Estimates only: a machine-learned model predicted what each named method would give, and no value below is a calculation or measurement. Some random noise has been added.

If ML-estimated HSE06 is used for Re on Si's site next to Sc on Si's site in Si2N2O (Cmc21), the resulting binding energy (positive if they attract) (between neutral defects) is 1.9 eV.
The ML-estimated HSE06 functional places the pairing energy (isolated defects minus complex) for neutral pair from neutral constituents for the complex formed by a Nb interstitial defect and Ge substituting for Be (Nb_i–Ge_Be) in wurtzite BeO at 0.6 eV.
The E_bind (positive means attraction) for neutral pair from neutral constituents that ML-estimated HSE06 assigns to Y on the Ti site neighboring a Sr vacancy defect in tetragonal SrTiO3 (I4/mcm) is -0.4 eV.
The value we adopt for the ML-estimated HSE06 binding energy (positive if they attract) (between neutral defects) of Se on O's site next to interstitial W in theta-Al2O3 (C2/m) is 0.1 eV.
Density functional theory with ML-estimated HSE06 puts the E_bind (positive if bound) for neutral pair from neutral constituents for W on B's site next to Y on B's site in h-BN (P63/mmc) at 1.6 eV.
The ML-estimated HSE06 result for the association energy (positive means attraction) for neutral pair from neutral constituents of a pair made of sodium at an interstitial site and a niobium substitutional on silicon in hafnon (hafnium silicate) is 0.61 eV.
ML-estimated HSE06 predicts the binding energy E_b for neutral defects (energy released on pairing) for the Tiᵢ–Nb_Ga complex in CuAu-type InGaAs₂ (an ordered alloy) to be about 1.31 eV.
Based on ML-estimated HSE06, the E_bind (neutral defects, positive = bound) for a complex of Pd at an interstitial site and Zr at an interstitial site in tetragonal HfSiO₄ (I4₁/amd, No. 141) is estimated at 2.0 eV.
Evaluating the complex binding energy (neutral pair from neutral constituents, positive if bound) for a Hf interstitial adjacent to an As dopant on a Zn site in monoclinic InGaZnO4 (IGZO) (#10, an ordered alloy) with ML-estimated HSE06 gives 1.4 eV.
Density functional theory with ML-estimated HSE06 puts the binding energy (positive if they attract) (between neutral defects) for the S–H complex (S<sub>O</sub>–H<sub>O</sub>) in quartz (SiO<sub>2</sub>) (P3<sub>2</sub>21) at about 0.4 eV.
Our ML-estimated HSE06 estimate of the binding energy (positive if they attract) (between neutral defects) for the Al(Ti)–Y(Sr) complex in tetragonal strontium titanate (I4/mcm) is about 3.24 eV.
The entry for one C atom in place of a host S atom with a single As atom replacing S as its nearest neighbour in monolayer WS₂ records the ML-estimated HSE06 pair dissociation energy (energy needed to split the neutral pair into isolated neutral defects) as about 1.49 eV.
For a system consisting of a fluorine substitutional on arsenic next to a carbon substitutional on arsenic in CuAu-type GaInAs2 (alloy in an ordered configuration), the ML-estimated HSE06 complex binding energy (> 0 is attractive) for neutral pair from neutral constituents is 1.4 eV.
Evaluating the E_bind (neutral pair from neutral constituents, energy cost of separating the pair) for interstitial Mn neighboring an O vacancy in cubic yttrium oxide (Ia-3, cubic) with ML-estimated HSE06 gives 1.7 eV.
In ML-estimated HSE06, the binding energy Eb (positive = bound) for neutral defects associated with tantalum in an interstitial position neighboring carbon in an interstitial position (Ta_i–C_i) in h-boron nitride is about 3.59 eV.
Question: For As on Zn's site next to interstitial Au in zinc-blende ZnS (F-43m), what is the binding energy (positive if they attract) (between neutral defects) in ML-estimated HSE06? Answer: about 3.31 eV.
